A fitted model's guesses for possibly hypothetical materials (not calculations):

| Crystal | Theory | Remark | Estimated Tauc gap [eV] |
|---|---|---|---|
| glassy silicon magnesium lanthanum oxide (Mg/(Si+Mg+La) = 0.16, La/(Si+Mg+La) = 0.1) | ML-r2SCAN with HSE06's shift | a learned potential made the glass; this method failed a lab check | 6.7 |